Al0.5Ga0.5Sb/Al0.8125Ga0.1875As0.4375Sb0.5625 on GaSb(001) by ML-HSE06 + SOC (remark: this method failed a lab check) -> valence band offset (first layer relative to the second layer) 0.27 eV
TlHgBr3 (P21/m), at 300 kelvin by ML-r²SCAN+rVV10 -> isotope-pure lattice thermal conductivity (LTC) 0.297 W/m-K
amorphous Hf76Al24 oxynitride with 24% N by ML-r²SCAN+rVV10 (remark: a learned potential made the glass) -> formation energy -3.10 eV per atom
a-Al0.5B0.5O1.09N0.27–Ge7Sn interface by ML-r²SCAN with hybrid band edges (remark: a learned potential made the glass; this method failed a lab check) -> conduction band offset (barrier for electrons) 3.83 eV
Mg2SnTe4 (Cmm2) by ML-r²SCAN+rVV10 -> electron effective mass m* 0.30 m_e
amorphous Te82Hf11Ti7 oxide by ML-r²SCAN+rVV10 (remark: a learned potential made the glass) -> density 5.78 g/cm^3
PdGa5P2 (I4/mmm) by ML-DFT-r2SCAN -> modulus of elasticity in shear 28.5 GPa
I4/m Zr5Te4(100) on Fm-3m BaS(100) by ML-r²SCAN+rVV10 (remark: this method failed a lab check) -> interfacial work of separation 0.36 J/m^2
Y2AlRhO6 (P21/c), (001) surface by ML-DFT-r2SCAN -> surface energy σ 1.90 J/m^2
Ag0.5K0.5NbO3–CaZrO3 heterointerface, (001) orientation, at the in-plane lattice constant of PbTiO3 by an ML model of a dielectric-dependent hybrid + SOC (remark: this method failed a lab check) -> valence band offset (first layer relative to the second layer) 0.79 eV
a-SiO2/a-HfO2 (oxide layer: 75% Th + 25% Eu) by ML-DFT-r2SCAN (remark: a learned potential made the glass; this method failed a lab check; the HfO2 is largely crystalline) -> V_t shift -0.401 V
KGeMoO4F (Pna21) by ML-DFT-r2SCAN -> predicted VBM–CBM gap 2.04 eV